triclinic thorium magnesium titanium oxide (Th$_{4}$MgTi$_{3}$O$_{12}$) [P$\bar{1}$, no. 2] was studied in ML-r2SCAN+U and HSE06, where its frequency of the most intense IR-active phonon equals 332 1/cm.
triclinic C$_{16}$H$_{11}$ClN$_{2}$OS$_{2}$ [P$\bar{1}$, no. 2] was studied in ML-r2SCAN+rVV10 and r2SCAN, where its frequency of the most intense IR-active phonon equals 1814 1/cm.
monoclinic HfSi$_{2}$Ni$_{2}$SnO$_{9}$ [P2$_{1}$, no. 4] was studied in ML-r2SCAN meta-GGA, where its frequency of the most intense IR-active phonon equals 907 1/cm.
trigonal calcium barium fluoride (CaBa$_{2}$F$_{6}$) [P$\bar{3}$1m, no. 162] was studied in ML-r2SCAN meta-GGA, where its frequency of the most intense IR-active phonon equals 233 1/cm.
Yb7VBi15I7O32 [P2/c] was studied in ML-r2SCAN and PBEsol+U, where its frequency of the most intense IR-active phonon equals 347 1/cm.
Within ML-r2SCAN meta-GGA, tetragonal Cu$_{2}$MgSiSe$_{2}$S$_{2}$ [P4/nmm, no. 129] is found to have a frequency of the most intense IR-active phonon of 458 1/cm.
Ag2HfF6 [P42/mnm] was studied in ML-r2SCAN meta-GGA, where its frequency of the most intense IR-active phonon equals 463 1/cm.
trigonal SbAsP$_{2}$Ru$_{2}$O$_{9}$ [P$\bar{3}$m1, no. 164] was studied in ML-r2SCAN+rVV10 and r2SCAN, where its frequency of the most intense IR-active phonon equals 1027 1/cm.
LiMgPO4 [Pnma] was studied in ML-r2SCAN meta-GGA, where its frequency of the most intense IR-active phonon equals 1011 1/cm.
CuIn2Cr3S8 [R3m] was studied in ML-r2SCAN and PBEsol+U, where its frequency of the most intense IR-active phonon equals 305 1/cm.
tetragonal BaScAlAg$_{5}$F$_{13}$ [I$\bar{4}$, no. 82] was studied in ML-r2SCAN meta-GGA, where its frequency of the most intense IR-active phonon equals 553 1/cm.
Within ML-r2SCAN+rVV10 and r2SCAN, TmAgBi2S6 [P-31c] is found to have a frequency of the most intense IR-active phonon of 153 1/cm.